{"formula": "amorphous Y26Se61Te13", "xc": "ML-r²SCAN+rVV10", "remark": "a learned potential made the glass", "density [g/cm³]": 5.16}
{"formula": "amorphous Zr0.56Hf0.23La0.21O1.89", "xc": "ML-r²SCAN+rVV10", "remark": "a learned potential made the glass", "density [g/cm³]": 6.55}
{"formula": "amorphous Sn0.42Si0.24Ga0.21In0.13O1.83", "xc": "ML-r²SCAN+rVV10", "remark": "a learned potential made the glass", "density [g/cm³]": 5.32}
{"formula": "amorphous Ge0.57Si0.43Ox", "xc": "ML-r²SCAN+rVV10", "remark": "a learned potential made the glass", "density [g/cm³]": 3.03}
{"formula": "amorphous Ge44Te38S18", "xc": "ML-r²SCAN+rVV10", "remark": "a learned potential made the glass", "density [g/cm³]": 4.89}
{"formula": "amorphous silicon calcium oxynitride (Si0.94Ca0.06O0.529N0.941)", "xc": "ML-r²SCAN+rVV10", "remark": "a learned potential made the glass", "density [g/cm³]": 2.85}
{"formula": "amorphous Y68Ta18Hf14 oxide", "xc": "ML-r²SCAN+rVV10", "remark": "a learned potential made the glass", "density [g/cm³]": 6.49}
{"formula": "amorphous Bi55Ba31Co14 oxide", "xc": "ML-r²SCAN+rVV10", "remark": "a learned potential made the glass", "density [g/cm³]": 6.92}
{"formula": "amorphous Sb23Te49Se28", "xc": "ML-r²SCAN+rVV10", "remark": "a learned potential made the glass", "density [g/cm³]": 5.57}
{"formula": "amorphous hafnium aluminum oxynitride (Hf0.92Al0.08O1.127N0.555)", "xc": "ML-r²SCAN+rVV10", "remark": "a learned potential made the glass", "density [g/cm³]": 9.58}
{"formula": "amorphous Mo42Si35Hf23 oxide", "xc": "ML-r²SCAN+rVV10", "remark": "a learned potential made the glass", "density [g/cm³]": 4.66}
{"formula": "amorphous Ge16S50Se34", "xc": "ML-r²SCAN+rVV10", "remark": "a learned potential made the glass", "density [g/cm³]": 3.11}